Values estimated by a neural network for materials that may not exist (not simulated directly):

ML-r2SCAN+rVV10 with HSE06 band edges predicts that Pnnm chromium tetraboride (100) on I-42d copper indium telluride (110) (remark: this method failed a lab check) has a Schottky barrier height for electrons of 0.3 eV.
ML-r2SCAN predicts that Co2CaSiGe [Cmmm] has a predicted band gap Eg of 0.0 eV.
an ML model of a dielectric-dependent hybrid + SOC predicts that a calcium stannate/bismuth scandate heterostructure grown on K0.5Ag0.5Ta0.75Sb0.25O3(001) (remark: this method failed a lab check) has a hole barrier from CaSnO3 into BiScO3 of -1.6 eV.
an ML model of a dielectric-dependent hybrid + SOC predicts that a PbSnxTi1−xO3 (x = 0.5)/strontium hafnate heterostructure grown on PrScO3(001) (remark: this method failed a lab check) has an electron barrier from PbSn0.5Ti0.5O3 into SrHfO3 of 2.1 eV.
ML-r2SCAN gives amorphous 38.9B2O3·61.1BaO (remark: a learned potential made the glass) a zero-frequency dielectric constant of 10.
ML-PBEsol predicts that a (11-1) slab of CuPtCa4 [C2/c] has a γ_surf of 0.6 J m-2.
ML-r2SCAN+rVV10 with HSE06 band edges gives Cmc2_1 barium zinc fluoride (010) with an I4/mmm tin(IV) fluoride (001) overlayer a hole barrier from SnF4 into BaZnF4 of -3.5 eV.
ML-r2SCAN+rVV10 with HSE06 band edges gives cadmium fluoride (111) with a vanadium(110) overlayer a Schottky barrier height for electrons of 0.2 eV.
ML-r2SCAN gives ZnRhCaSr [R3m] an orientation-averaged linear expansion coefficient α(300 K) of 16 ppm/°C.
ML-r2SCAN predicts that amorphous 57.5In2O3·26.8SnO2·15.7SiO2 (remark: a learned potential made the glass) has a zero-frequency dielectric constant of 15.
ML-HSE06 gives lithium samarium double molybdate [P2/c] an E_form of -2.4 eV/atom.
ML-r2SCAN gives ZnCu2La3 [Cmmm] a predicted band gap Eg of 0.0 eV.
ML-r2SCAN+rVV10 gives Ti-terminated pentatitanium trisilicide (0001) with a rhenium(0001) overlayer (remark: this method failed a lab check) a work of separation W_sep of 4.1 J m-2.
ML-r2SCAN on a learned potential's paths predicts that Mn migration by the vacancy mechanism in Mn [Fm-3m] (path: the easiest) has a migration energy of 0.7 eV.
ML-r2SCAN predicts that a neutral copper vacancy in Cu4S5Se [Pmmn] (Cu-rich) has a formation energy E_f of 0.9 eV.
ML-r2SCAN gives a-SiO2/a-HfO2 (oxide layer: 50% C + 50% Lu, 10.9×10¹⁴ cations/cm²) (remark: a learned potential made the glass; this method failed a lab check; the HfO2 is largely crystalline) a change in threshold voltage of -0.33 V.
ML-HSE06 predicts that Cu3TaP4O16 [P-1] has a predicted band gap Eg of 1.5 eV.
ML-r2SCAN gives a (210) slab of AlBa3F9 [Pnma] an ionisation energy of 7.8 eV.
ML-r2SCAN gives a (121) slab of ZnCoDy [Imma] a γ_surf of 1.4 J m-2.
ML-r2SCAN with HSE06 band edges predicts that the oxygen self-interstitial in zinc tin trioxide [R-3] (at the chemical potential limit most favorable to the defect) (remark: further charges may be stable) has a defect formation energy at mid-gap of 3.3 eV.
ML-r2SCAN+rVV10 gives double-layer TlSiSe3 (remark: this method failed a lab check) an ideal work of separation of 0.28 J m-2.
ML-HSE06 gives Ta5Cr2O15 [P2/c] a predicted band gap Eg of 0.3 eV.
ML-r2SCAN+rVV10 predicts that S2Si7As6 [C2/m] has a bulk modulus B0 of 31 GPa.
ML-r2SCAN predicts that Mn5Ge [Cmmm] has a bulk resistivity at room temperature of 42 uOhm cm.
ML-r2SCAN with HSE06 band edges predicts that Cu2Sb on H-terminated diamond(110) (remark: this method failed a lab check) has a Schottky barrier height for electrons of 4.9 eV.
ML-HSE06 gives Ag5InF8 [I-4] a predicted band gap Eg of 1.9 eV.
an ML model of a dielectric-dependent hybrid + SOC predicts that a SrxCa1−xHfO3 (x = 0.5)/Ba0.5Ca0.5Zr0.25Hf0.75O3 heterostructure grown on NaTa0.25Nb0.75O3(001) (remark: this method failed a lab check) has an electron barrier from Sr0.5Ca0.5HfO3 into Ba0.5Ca0.5Zr0.25Hf0.75O3 of -0.7 eV.
ML-r2SCAN predicts that amorphous Si47Ba37Al11B5 oxynitride with 79% N (remark: a learned potential made the glass) has a zero-frequency dielectric constant of 12.
ML-r2SCAN gives monoclinic gadolinium orthoniobate an orientation-averaged linear expansion coefficient α(300 K) of 10 ppm/°C.
ML-r2SCAN+rVV10 predicts that C26H28O4 [P-1] has a hole eff. mass of 9 m_e.
ML-r2SCAN gives a (10-12) slab of GaZr2 [P6_3/mmc] an electron work function of 3.8 eV.
ML-PBEsol predicts that a (100) slab of OsThP3 [I4mm] has an electron work function of 4.2 eV.